compound & symmetry & theory & remark & result \\
\hline
melt-quenched amorphous tin calcium aluminum barium oxide (Sn$_{0.35}$Ca$_{0.32}$Al$_{0.19}$Ba$_{0.14}$O$_{1.445}$) & - & ML-r2SCAN meta-GGA & a learned potential made the glass & ε(0) 12.8 \\
rhombohedral Ca$_7$Ga$_4$AtPd$_8$ & R3m & ML-r2SCAN meta-GGA & - & ħω_p (r²SCAN) 3.14 eV \\